Surrogate-model predictions

compound  symmetry  system  theory  result
polar orthorhombic HfO2  -  interstitial Mn next to interstitial Ni  ML-estimated HSE06  binding energy (positive if they attract) (Mn_i(+2) + Ni_i(+1) → Mn_i–Ni_i(+3)) -0.09 eV
beta-Ga2O3  C2/m  extra Be atom between lattice sites immediately neighbouring the S_O substitutional defect  surrogate HSE06  binding energy (positive if they attract) (S_O(+4) + Be_i(+2) → S_O–Be_i(+6)) -1.84 eV